A fitted model's guesses

With an ML model of a learned potential, we obtain for amorphous Bi56Se36Te8 a mass density of 5.8 g/cm^3. With an ML model of a learned potential, we obtain for amorphous Ge0.74Si0.26O2 a mass density of 2.9 g/cm^3. Calculations on amorphous Al0.58Si0.3La0.12O1.65 with an ML model of a learned potential yield a mass density of 3.2 g/cm^3. With an ML model of a learned potential, we obtain for amorphous Ge–Sb–Se (30 at.% Ge, 10 at.% Sb and 60 at.% Se) a mass density of 4.5 g/cm^3. Calculations on amorphous SiScOxNy (Si:Sc = 75:25, O:N = 91:9) with an ML model of a learned potential yield a mass density of 2.6 g/cm^3. With an ML model of a learned potential, we obtain for amorphous Si77Al14La9 oxide a mass density of 2.6 g/cm^3. With an ML model of a learned potential, we obtain for amorphous As62Ta29Y9 oxide a mass density of 4.8 g/cm^3. With an ML model of a learned potential, we obtain for amorphous Si14Sb15Se71 a mass density of 4.2 g/cm^3. Calculations on amorphous Ga0.1Ge0.43Se0.21S0.26 with an ML model of a learned potential yield a mass density of 4.2 g/cm^3. With an ML model of a learned potential, we obtain for amorphous Si0.28As0.23Se0.42S0.07 a mass density of 3.2 g/cm^3. With an ML model of a learned potential, we obtain for amorphous Si0.93Sc0.07O1.965 a mass density of 2.2 g/cm^3. Calculations on amorphous Al62Si16Ta12Sc10 oxide with an ML model of a learned potential yield a mass density of 3.7 g/cm^3.